Predictions of a model fitted to DFT for materials that may not exist (not calculations)

As2BaSr2 [P-3m1], Au replacing As
functional: ML-HSE06
remark: further charges may be stable
(+1/0) level relative to the valence band maximum: 0.61 eV

spinel Er2MgSe4, Cl replacing Se
functional: ML-r²SCAN+rVV10 with HSE06 band edges
remark: further charges may be stable; 4f levels left out
(+1/0) level relative to the valence band maximum: 2.15 eV

GeHf3O8 [I-42m], Nb replacing Hf
functional: ML-HSE06
remark: further charges may be stable
(+1/0) level relative to the valence band maximum: 3.67 eV

MgCdSe2 [Cm], Ni on Mg's site
functional: ML-HSE06
remark: further charges may be stable
(+1/0) level relative to the valence band maximum: 0.14 eV

CuRbS [Pnma], H interstitial
functional: ML-DD-RSH-CAM
remark: further charges may be stable
(+1/0) level relative to the valence band maximum: 2.02 eV

Mg2S4Ti [Pnma], Cr replacing Mg
functional: ML-r²SCAN with HSE06 band edges
remark: further charges may be stable
(+1/0) level relative to the valence band maximum: 1.39 eV

SnIn2S4 [Cccm], In on Sn's site
functional: ML-r²SCAN with HSE06 band edges
remark: further charges may be stable
(+1/0) level relative to the valence band maximum: 0.96 eV

Ga2S3 [Cc], Si replacing Ga
functional: ML-r²SCAN with HSE06 band edges
remark: further charges may be stable
(+1/0) level relative to the valence band maximum: 2.33 eV

ordered Ge0.3125Si0.6875 [P1], N replacing Ge
functional: ML-HSE06
remark: further charges may be stable
(+1/0) level relative to the valence band maximum: 0.09 eV

ZnFe3ON3 [P1], N vacancy
functional: ML-HSE06
remark: further charges may be stable
(+1/0) level relative to the valence band maximum: 1.35 eV

ordered Ge0.25Si0.75O2 [P3221], Sb replacing Ge
functional: ML-HSE06
remark: further charges may be stable
(+1/0) level relative to the valence band maximum: 3.73 eV

ordered Ga0.25Al1.75O3 [R-3], Co replacing Ga
functional: ML-r²SCAN with HSE06 band edges
remark: further charges may be stable
(+1/0) level relative to the valence band maximum: 1.66 eV

F3In [Pnnm], O replacing F
functional: ML-r²SCAN with HSE06 band edges
remark: further charges may be stable
(+1/0) level relative to the valence band maximum: 1.69 eV

Ag2F2O6Se2Zr [Cmce], N replacing O
functional: ML-HSE06
remark: further charges may be stable
(+1/0) level relative to the valence band maximum: 0.50 eV

InAlAs2 [I-42d], Pm on In's site
functional: ML-HSE06
remark: further charges may be stable; 4f levels left out
(+1/0) level relative to the valence band maximum: 0.01 eV

Rh2Se4Zn [Fd-3m], Tl replacing Se
functional: ML-r²SCAN with HSE06 band edges
remark: further charges may be stable
(+1/0) level relative to the valence band maximum: 0.68 eV

PdS [P42/m], interstitial H
functional: ML-r²SCAN with HSE06 band edges
remark: further charges may be stable
(+1/0) level relative to the valence band maximum: 0.85 eV

Bi2SSe2 [R3m], F replacing Se
functional: ML-HSE06
remark: further charges may be stable
(+1/0) level relative to the valence band maximum: 1.10 eV

AsCl3Mg3 [Pm-3m], Ge replacing As
functional: ML-HSE06
remark: further charges may be stable
(+1/0) level relative to the valence band maximum: 0.64 eV

AgBS2 [R-3m], B on the Ag site
functional: ML-HSE06
remark: further charges may be stable
(+1/0) level relative to the valence band maximum: 0.94 eV

MgO [P63mc], U on Mg's site
functional: ML-r²SCAN with HSE06 band edges
remark: further charges may be stable
(+1/0) level relative to the valence band maximum: 5.24 eV

NOS2Tb3 [C2/m], Pr replacing Tb
functional: ML-HSE06
remark: further charges may be stable; 4f levels left out
(+1/0) level relative to the valence band maximum: 0.18 eV

CdGeN2 [I-42d], H interstitial
functional: ML-HSE06
remark: further charges may be stable
(+1/0) level relative to the valence band maximum: 2.02 eV

Cs2SnTe4Zn [Cc], Te self-interstitial
functional: ML-HSE06
remark: further charges may be stable
(+1/0) level relative to the valence band maximum: 0.33 eV

AlPS4 [P-42c], F replacing S
functional: ML-r²SCAN+rVV10 with HSE06 band edges
remark: further charges may be stable
(+1/0) level relative to the valence band maximum: 0.85 eV

Ba2N6SrTc2 [C2/m], Ho replacing Sr
functional: ML-HSE06
remark: further charges may be stable; 4f levels left out
(+1/0) level relative to the valence band maximum: 2.33 eV

Ca2O3Zn [Cmc21], Ni replacing Zn
functional: ML-HSE06
remark: further charges may be stable
(+1/0) level relative to the valence band maximum: 1.29 eV

CdP2Si [I-42d], Na replacing Cd
functional: ML-r²SCAN with HSE06 band edges
remark: further charges may be stable
(+1/0) level relative to the valence band maximum: 0.04 eV

Er4O12Zr3 [P-1], Cl replacing O
functional: ML-r²SCAN with HSE06 band edges
remark: further charges may be stable; 4f levels left out
(+1/0) level relative to the valence band maximum: 4.78 eV

MgZnO2 [Pna21], O vacancy
functional: ML-HSE06
remark: further charges may be stable
(+1/0) level relative to the valence band maximum: 2.20 eV

OSiSr3 [Imma], O on the Si site
functional: ML-DD-RSH-CAM
remark: further charges may be stable
(+1/0) level relative to the valence band maximum: 0.28 eV

ordered Mg0.5Hg0.25Cd0.25S [I-42m], Co replacing Hg
functional: ML-HSE06
remark: further charges may be stable
(+1/0) level relative to the valence band maximum: 0.11 eV